Estimates for ideal, clean interfaces

Calculations on GaAs(100) deposited on BaMgF4(010) with ML-r²SCAN+rVV10 yield an ideal work of separation (W_sep) of 0.39 J m⁻².

With ML-r²SCAN+rVV10, we obtain for V3Sn(100) deposited on Cu3NbSe4(100) (remark: this method failed a lab check: work of separation) an ideal work of separation (W_sep) of 1.55 J m⁻².

With ML-r²SCAN+rVV10, we obtain for Y2BiO2(001) deposited on HfRu(111) an ideal work of separation (W_sep) of 3.08 J m⁻².

Calculations on Pd(110) deposited on CaF2(111) with ML-r²SCAN+rVV10 (remark: this method failed a lab check: work of separation) yield an ideal work of separation (W_sep) of 0.55 J m⁻².

Calculations on I4/mmm MoSi2(001) on I41/amd Mg2NF(001) with ML-r²SCAN+rVV10 (remark: this method failed a lab check: work of separation) yield an ideal work of separation (W_sep) of 1.28 J m⁻².

Calculations on P63/mmc Ti2GaC(0001) on I41/amd WB(001) with ML-r²SCAN+rVV10 yield an ideal work of separation (W_sep) of 5.44 J m⁻².

With ML-r²SCAN+rVV10, we obtain for Cu(110) deposited on PtAl(100) an ideal work of separation (W_sep) of 3.04 J m⁻².

With ML-r²SCAN+rVV10, we obtain for PrCd(100) deposited on Pt5Se4(001) an ideal work of separation (W_sep) of 2.97 J m⁻².

With ML-r²SCAN+rVV10, we obtain for Co2FeAl(110) deposited on TaN(10-11) (P-6m2) an ideal work of separation (W_sep) of 4.2 J m⁻².

With ML-r²SCAN+rVV10, we obtain for Ni(111) bonded to TaC(001) (remark: this method has passed no lab check, and failed one on pairs that react) a separation work of 3.27 J m⁻².

Calculations on Pm-3m LaPb3(100) on P63/mmc Mo2GaC(0001) with ML-r²SCAN+rVV10 yield an ideal work of separation (W_sep) of 2.92 J m⁻².

Calculations on P-6m2 LiPd(0001) on P63/mmc Sr(10-11) with ML-r²SCAN+rVV10 yield an ideal work of separation (W_sep) of 2.41 J m⁻².

Calculations on LaSb5O12(10-14) deposited on AlGaAs2(100) [zincblende (110)] with ML-r²SCAN+rVV10 yield an ideal work of separation (W_sep) of 1.63 J m⁻².

With ML-r²SCAN+rVV10, we obtain for Im-3m Li(111) on Pm-3m Ti3AlC(111) an ideal work of separation (W_sep) of 2.42 J m⁻².

With ML-r²SCAN+rVV10, we obtain for CuScO2(10-10) deposited on SnSe2(0001) an ideal work of separation (W_sep) of 0.4 J m⁻².

Calculations on Mg2V2O7(001) deposited on AlP(111)A with ML-r²SCAN+rVV10 yield an ideal work of separation (W_sep) of 1.32 J m⁻².